Machine-learning estimates for materials that may not exist (not first-principles results):

[an ML model of a dielectric-dependent hybrid + SOC] Na0.5K0.5NbO3/Na0.5K0.5TaO3, coherently strained to (001)-oriented SrTiO3 (remark: this method failed a lab check): valence band offset Ev(K0.5Na0.5NbO3) − Ev(K0.5Na0.5TaO3) = 0.2 eV
[an ML model of a dielectric-dependent hybrid + SOC] CaZr0.25Sn0.75O3/KNbO3 on KNb0.25Sb0.75O3(001) (remark: this method failed a lab check): valence band offset Ev(CaZr0.25Sn0.75O3) − Ev(KNbO3) = -0.7 eV
[an ML model of a dielectric-dependent hybrid + SOC] Sr0.5Ca0.5Hf0.5Sn0.5O3/SrSnO3, coherently strained to (001)-oriented Ba0.5Pb0.5Zr0.25Sn0.75O3 (remark: this method failed a lab check): valence band offset Ev(Sr0.5Ca0.5Hf0.5Sn0.5O3) − Ev(SrSnO3) = 0.0 eV
[an ML model of a dielectric-dependent hybrid + SOC] Ba0.5Pb0.5Zr0.25Ti0.75O3/KTaO3, coherently strained to (001)-oriented LaGaO3 (remark: this method failed a lab check): valence band offset Ev(Ba0.5Pb0.5Zr0.25Ti0.75O3) − Ev(KTaO3) = 1.1 eV
[an ML model of a dielectric-dependent hybrid + SOC] Pb0.5Ba0.5SnO3/KNb0.25Ta0.75O3, coherently strained to (001)-oriented Sr0.5Pb0.5ZrO3 (remark: this method failed a lab check): valence band offset Ev(Ba0.5Pb0.5SnO3) − Ev(KTa0.75Nb0.25O3) = -0.1 eV
[an ML model of a dielectric-dependent hybrid + SOC] YLuO3/BiScO3, coherently strained to (001)-oriented BiScO3 (remark: this method failed a lab check): valence band offset Ev(YLuO3) − Ev(BiScO3) = -0.4 eV
[an ML model of a dielectric-dependent hybrid + SOC] Ba0.5Ca0.5Zr0.5Hf0.5O3/KTaO3, coherently strained to (001)-oriented BaSn0.5Ge0.5O3 (remark: this method failed a lab check): valence band offset Ev(Ba0.5Ca0.5Zr0.5Hf0.5O3) − Ev(KTaO3) = -0.3 eV
[an ML model of a dielectric-dependent hybrid + SOC] YInO3/BiScO3, coherently strained to (001)-oriented SrHfO3 (remark: this method failed a lab check): valence band offset Ev(YInO3) − Ev(BiScO3) = -0.6 eV
[an ML model of a dielectric-dependent hybrid + SOC] Ba0.5Sr0.5ZrO3/KTa0.25Nb0.75O3 on BaSnO3(001) (remark: this method failed a lab check): valence band offset Ev(Ba0.5Sr0.5ZrO3) − Ev(KTa0.25Nb0.75O3) = -0.6 eV
[an ML model of a dielectric-dependent hybrid + SOC] KSbO3/LaSc0.25Lu0.75O3 on La0.5Y0.5ScO3(001) (remark: this method failed a lab check): valence band offset Ev(KSbO3) − Ev(LaSc0.25Lu0.75O3) = -0.8 eV
[an ML model of a dielectric-dependent hybrid + SOC] Pb0.5Sr0.5ZrO3/AgNb0.5Ta0.5O3, coherently strained to (001)-oriented KTa0.5Nb0.5O3 (remark: this method failed a lab check): valence band offset Ev(Sr0.5Pb0.5ZrO3) − Ev(AgTa0.5Nb0.5O3) = 0.3 eV
[an ML model of a dielectric-dependent hybrid + SOC] β-Al0.5In0.25Ga1.25O3/β-AlGa0.5In0.5O3, coherently strained to (010)-oriented β-Ga2O3 (remark: this method failed a lab check): valence band offset Ev(β-Al0.5In0.25Ga1.25O3) − Ev(β-AlIn0.5Ga0.5O3) = 0.1 eV
[an ML model of a dielectric-dependent hybrid + SOC] PbTiO3/Sr0.5Ca0.5HfO3 on GdScO3(001) (remark: this method failed a lab check): valence band offset Ev(PbTiO3) − Ev(Sr0.5Ca0.5HfO3) = 1.5 eV
[an ML model of a dielectric-dependent hybrid + SOC] β-In0.5Al1.5O3/β-AlGa0.75In0.25O3, coherently strained to (010)-oriented β-Ga2O3 (remark: this method failed a lab check): valence band offset Ev(β-Al1.5In0.5O3) − Ev(β-AlIn0.25Ga0.75O3) = -0.2 eV
[an ML model of a dielectric-dependent hybrid + SOC] K0.5Na0.5Ta0.25Nb0.75O3/KTaO3, coherently strained to (001)-oriented BaTiO3 (remark: this method failed a lab check): valence band offset Ev(K0.5Na0.5Ta0.25Nb0.75O3) − Ev(KTaO3) = 0.2 eV
[an ML model of a dielectric-dependent hybrid + SOC] β-In0.5Al1.5O3/β-Al1.25In0.25Ga0.5O3, coherently strained to (−201)-oriented β-Al0.5Ga1.5O3 (remark: this method failed a lab check): valence band offset Ev(β-Al1.5In0.5O3) − Ev(β-Al1.25In0.25Ga0.5O3) = 0.1 eV